Predictions of a model fitted to DFT for materials that may not exist (not simulated directly)

Ca2EuH8Pd (C2) was studied in ML-DFT (r2SCAN), where its CBM effective mass equals 0.71 m0.

Within ML-r²SCAN+rVV10, Bi3Te6Y (R-3m) is found to have a CBM effective mass of 0.35 m0.

BaMgGeS4 (Fdd2) was studied in ML-r²SCAN+rVV10, where its CBM effective mass equals 1.09 m0.

Within ML-DFT (r2SCAN), AlCdLiMgO4 (Pc) is found to have a CBM effective mass of 0.43 m0.